Estimated by a model fitted to DFT

Formula	Theory	Remark	Result
Sr$_3$Ti$_2$O$_7$(001) [I4/mmm]/LaOBr(001) [P4/nmm] interface	surrogate r2SCAN+rVV10	-	work of interfacial separation 0.33 J m-2
SnSe(100) [Pnma]/BaTiF$_6$(11-20) [R-3m] interface	surrogate r2SCAN+rVV10	-	work of interfacial separation 0.23 J m-2
PrMg(110) [Pm-3m]/LaZn(110) [Pm-3m] interface	surrogate r2SCAN+rVV10	-	work of interfacial separation 1.9 J m-2
Cu(100) [Fm-3m]/LaMg$_3$(110) [Fm-3m] interface	surrogate r2SCAN+rVV10	-	work of interfacial separation 2.56 J m-2
MgF$_2$(100) [P4$_2$/mnm]/CrN(100) [Fm-3m] interface	surrogate r2SCAN+rVV10	-	work of interfacial separation 1.2 J m-2
Im-3m V(110) on C2/c BiO2(11-1)	surrogate r2SCAN+rVV10	this method failed a lab check: work of separation	work of interfacial separation 5.71 J m-2
TiCoSb(110) [F-43m]/ZnTe(100) [F-43m] interface	surrogate r2SCAN+rVV10	-	work of interfacial separation 1.53 J m-2
Cu$_2$MgSiS$_4$(010) [Pmn2$_1$]/Sb$_2$Te$_3$(0001) [R-3m] interface	surrogate r2SCAN+rVV10	-	work of interfacial separation 0.28 J m-2
ZrSiS(001) [P4/nmm]/Pb(111) [Fm-3m] interface	surrogate r2SCAN+rVV10	-	work of interfacial separation 0.59 J m-2
InGaO$_3$(11-20) [P6$_3$/mmc]/SrS(100) [Fm-3m] interface	surrogate r2SCAN+rVV10	-	work of interfacial separation 1.72 J m-2
TiN(001) on V2C(111) (ζ-Fe2N structure)	surrogate r2SCAN+rVV10	this method has passed no lab check, and failed one on pairs that react	work of separation (WoS) 3.03 J m-2
NbC(100) [Fm-3m]/Mo$_3$Te$_4$(10-11) [R-3] interface	surrogate r2SCAN+rVV10	-	work of interfacial separation 0.97 J m-2
IrGe$_4$(10-11) [P3$_1$21]/TiO$_2$(100) [P4$_2$/mnm] interface	surrogate r2SCAN+rVV10	this method failed a lab check: work of separation	work of interfacial separation 0.64 J m-2
In(101) [I4/mmm]/RuAl$_2$(111) [Fddd] interface	surrogate r2SCAN+rVV10	this method failed a lab check: work of separation	work of interfacial separation 1.72 J m-2
P-6m2 WC(10-11) on Pm-3m LaB6(111)	surrogate r2SCAN+rVV10	-	work of interfacial separation 3.05 J m-2
TaAs(001) [I4$_1$md]/Fe$_2$B(001) [I4/mcm] interface	surrogate r2SCAN+rVV10	-	work of interfacial separation 3.81 J m-2
MgPd(110) [Pm-3m]/Lu(0001) [P6$_3$/mmc] interface	surrogate r2SCAN+rVV10	-	work of interfacial separation 2.84 J m-2
Na$_2$PtO$_2$(010) [Immm]/HgI$_2$(001) [P4$_2$/nmc] interface	surrogate r2SCAN+rVV10	-	work of interfacial separation 0.51 J m-2
HfIr$_3$(110) [Pm-3m]/NiS(11-20) [R3m] interface	surrogate r2SCAN+rVV10	-	work of interfacial separation 3.07 J m-2
CdS(110) [F-43m]/KMgF$_3$(100) [Pm-3m] interface	surrogate r2SCAN+rVV10	-	work of interfacial separation 0.45 J m-2
Ni$_3$Ge(100) [Pm-3m]/Co$_2$B(110) [I4/mcm] interface	surrogate r2SCAN+rVV10	-	work of interfacial separation 4.74 J m-2
CoAl(110) on MoSi2(101) (molybdenum disilicide structure)	surrogate r2SCAN+rVV10	this method has passed no lab check, and failed one on pairs that react	work of separation (WoS) 4.18 J m-2
ZrN(100) [Fm-3m]/SrZrO$_3$(100) [Pm-3m] interface	surrogate r2SCAN+rVV10	this method failed a lab check: work of separation	work of interfacial separation 1.62 J m-2
NdS(100) [Fm-3m]/Ta$_2$B(001) [I4/mcm] interface	surrogate r2SCAN+rVV10	-	work of interfacial separation 2.41 J m-2
MgPd(110) [Pm-3m]/BP(100) [F-43m] interface	surrogate r2SCAN+rVV10	this method failed a lab check: work of separation	work of interfacial separation 2.59 J m-2
In(001) [I4/mmm]/MoS$_2$(0001) [P6$_3$/mmc] interface	surrogate r2SCAN+rVV10	this method failed a lab check: work of separation	work of interfacial separation 0.41 J m-2
LaCrO3(001) covered by Ba3As2O8(01-12)	surrogate r2SCAN+rVV10	-	work of interfacial separation 1.18 J m-2
film of Sn(100) on MoB(112) (α-MoB structure)	surrogate r2SCAN+rVV10	this method has passed no lab check, and failed one on pairs that react	work of separation (WoS) 1.94 J m-2
Nb$_5$Te$_4$(110) [I4/m]/Ru(10-10) [P6$_3$/mmc] interface	surrogate r2SCAN+rVV10	-	work of interfacial separation 2.55 J m-2
ZnSe(110) [F-43m]/Se(10-10) [P3$_1$21] interface	surrogate r2SCAN+rVV10	-	work of interfacial separation 0.21 J m-2
Nb(110) [Im-3m]/Rb$_2$PtC$_2$(10-10) [P-3m1] interface	surrogate r2SCAN+rVV10	this method failed a lab check: work of separation	work of interfacial separation 0.38 J m-2